Estimates for ideal, clean interfaces

{"formula": "Ta (110) bonded to N-terminated ε-TaN-structured TaN (11−21)", "xc": "surrogate r2SCAN+rVV10", "remark": "this method has passed no lab check, and failed one on pairs that react", "ideal work of separation [J/m²]": 4.57}
{"formula": "V (110)/Ir4Si5 (10-1) junction", "xc": "surrogate r2SCAN+rVV10", "ideal work of separation [J/m²]": 4.35}
{"formula": "YB12 (111)/Ti6O (0001) junction", "xc": "surrogate r2SCAN+rVV10", "ideal work of separation [J/m²]": 8.65}
{"formula": "AlInN2 (100) [wurtzite (11-20)]/BaSrTi2O6 (110) [perovskite (100)] junction", "xc": "surrogate r2SCAN+rVV10", "ideal work of separation [J/m²]": 2.7}
{"formula": "VTc (111)/SiO2 (100) [P4_32_12] junction", "xc": "surrogate r2SCAN+rVV10", "remark": "this method failed a lab check: work of separation", "ideal work of separation [J/m²]": 3.34}
{"formula": "P21/m TiS3(101) on Pnna GeAsSe(001)", "xc": "surrogate r2SCAN+rVV10", "ideal work of separation [J/m²]": 0.22}
{"formula": "Re (0001)/trigonal SiO2 (10-10) junction", "xc": "surrogate r2SCAN+rVV10", "remark": "this method failed a lab check: work of separation", "ideal work of separation [J/m²]": 2.96}
{"formula": "Cmce LaOS(110) on P-3m1 ThCu2P2(0001)", "xc": "surrogate r2SCAN+rVV10", "ideal work of separation [J/m²]": 0.78}
{"formula": "Nb3Si (100)/Ni3Sn4 (100) junction", "xc": "surrogate r2SCAN+rVV10", "ideal work of separation [J/m²]": 3.63}
{"formula": "PrCd (111)/Y2C (0001) junction", "xc": "surrogate r2SCAN+rVV10", "ideal work of separation [J/m²]": 1.71}
{"formula": "P63/mmc Cd(0001) on I41/a BaMoO4(101)", "xc": "surrogate r2SCAN+rVV10", "remark": "this method failed a lab check: work of separation", "ideal work of separation [J/m²]": 0.44}
{"formula": "Fm-3m ZrN(100) on Pmc21 AlInN2(010) [wurtzite (10-10)]", "xc": "surrogate r2SCAN+rVV10", "remark": "this method failed a lab check: work of separation", "ideal work of separation [J/m²]": 2.2}
{"formula": "Sr2SnS4 (100)/Ca2Ta2O7 (110) junction", "xc": "surrogate r2SCAN+rVV10", "ideal work of separation [J/m²]": 0.62}
{"formula": "IrO2 (110)/HgI2 (001) junction", "xc": "surrogate r2SCAN+rVV10", "remark": "this method failed a lab check: work of separation", "ideal work of separation [J/m²]": 0.76}
{"formula": "TiIr3 (111)/HoS (100) junction", "xc": "surrogate r2SCAN+rVV10", "ideal work of separation [J/m²]": 2.46}
{"formula": "CuAl2 (110)/PbS (110) junction", "xc": "surrogate r2SCAN+rVV10", "remark": "this method failed a lab check: work of separation", "ideal work of separation [J/m²]": 1.05}
{"formula": "Pt (111)/cubic C (100) junction", "xc": "surrogate r2SCAN+rVV10", "remark": "this method failed a lab check: work of separation", "ideal work of separation [J/m²]": 4.42}
{"formula": "Ir4Si5 (001)/LaZn (110) junction", "xc": "surrogate r2SCAN+rVV10", "ideal work of separation [J/m²]": 2.9}
{"formula": "TaC (100)/KNbO3 (010) junction", "xc": "surrogate r2SCAN+rVV10", "remark": "this method failed a lab check: work of separation", "ideal work of separation [J/m²]": 1.27}
{"formula": "FeAl3Si2 (110)/Ir (100) junction", "xc": "surrogate r2SCAN+rVV10", "ideal work of separation [J/m²]": 5.3}
{"formula": "Sc2C (10-10)/CoPt (100) junction", "xc": "surrogate r2SCAN+rVV10", "ideal work of separation [J/m²]": 3.42}
{"formula": "CoSn2 (101)/VNi3 (101) junction", "xc": "surrogate r2SCAN+rVV10", "ideal work of separation [J/m²]": 3.69}
{"formula": "P4/mmm NbRu(110) on Fm-3m ScSb(100)", "xc": "surrogate r2SCAN+rVV10", "ideal work of separation [J/m²]": 2.48}
{"formula": "ThRh3 (100)/hexagonal NbN (10-12) junction", "xc": "surrogate r2SCAN+rVV10", "ideal work of separation [J/m²]": 5.35}